BiCaClS2 (I4mm) | ML-r2SCAN meta-GGA | optical permittivity ε_opt: 7.21
BiGd3O14Ti4 (Fdd2) | ML-HSE06, on the structure from r2SCAN+U | optical permittivity ε_opt: 5.22
K3O7Si2Y (P6_3/mcm) | ML-r2SCAN meta-GGA | optical permittivity ε_opt: 2.63
CrLa2O7Sb (I4_1/a) | ML-r2SCAN+U and HSE06 | optical permittivity ε_opt: 4.34
BrLiO4PV (C222) | ML-HSE06 hybrid DFT | optical permittivity ε_opt: 3.29
C7H12Cl6N6O6 (C2) | ML-r2SCAN meta-GGA | optical dielectric constant calculated with r2SCAN: 2.63
Ba2CuGe2OS6 (P-42_1m) | ML-r2SCAN meta-GGA | optical permittivity ε_opt: 5.08
Y3Lu2Rh15O30 (R-3c) | ML-r2SCAN meta-GGA | optical dielectric constant calculated with r2SCAN: 8.2
BaMg(CO3)2 (R-3) | ML-HSE06 hybrid DFT | optical permittivity ε_opt: 2.62
CrMg3N4 (P-6m2) | ML-r2SCAN meta-GGA | optical dielectric constant calculated with r2SCAN: 9.1
Ga3In2Na5Te10 (Pc) | ML-r2SCAN meta-GGA | optical dielectric constant calculated with r2SCAN: 6.26
HfO8Ti3 (C222) | ML-r2SCAN and HSE06 | optical permittivity ε_opt: 4.86
CdMg3S4 (P-43m) | ML-r2SCAN meta-GGA | optical dielectric constant calculated with r2SCAN: 4.14
AsRaRbS4 (P2_1/m) | ML-HSE06 hybrid DFT | optical permittivity ε_opt: 3.88
CuMgNd2O5 (P4/mbm) | ML-HSE06 hybrid DFT | optical permittivity ε_opt: 4.39
ScAl7N8 (Cm) | ML-r2SCAN meta-GGA | optical dielectric constant calculated with r2SCAN: 4.53
NSbSr2Zn (P2_1/m) | ML-HSE06 hybrid DFT | optical permittivity ε_opt: 7.72
O12Tm6W (R-3) | ML-r2SCAN meta-GGA | optical dielectric constant calculated with r2SCAN: 4.23
F7Tl3U (Cm) | ML-r2SCAN+U and HSE06 | optical permittivity ε_opt: 2.93
LiMoO2(PO4) (Pna21) | ML-HSE06 hybrid DFT | optical permittivity ε_opt: 3.32
AlCr5Li3Ni2O21Si4 (P2_1/c) | ML-HSE06 hybrid DFT | optical permittivity ε_opt: 3.54
AuCdFrS2 (Cmme) | ML-HSE06 hybrid DFT | optical permittivity ε_opt: 4.68
O60Ti23Zn12Zr (Cm) | ML-r2SCAN meta-GGA | optical dielectric constant calculated with r2SCAN: 5.11
As2K2Ti (P4_2/mcm) | ML-r2SCAN meta-GGA | optical permittivity ε_opt: 8.1